Values estimated by a neural network for possibly hypothetical materials (not calculations):

Calculations on glassy Y0.36Al0.36Si0.28O1.64 with ML-HSE06 (remark: a learned potential made the glass) yield an estimated band gap (tail states included) of 5.54 eV.
Calculations on amorphous As46Se8Si11Te35 with ML-r2SCAN+D3 (remark: a learned potential made the glass) yield an estimated electronic gap not counting tail states of 1.24 eV.
With ML-r2SCAN+D3, we obtain for glassy Se0.57As0.3Si0.13 (remark: a learned potential made the glass) an estimated electronic gap not counting tail states of 1.91 eV.
With ML-r2SCAN, we obtain for glassy germanium strontium oxynitride (Sr/(Ge+Sr) = 0.17, N/(N+O) = 0.21) (remark: a learned potential made the glass) an estimated band gap (tail states included) of 2.80 eV.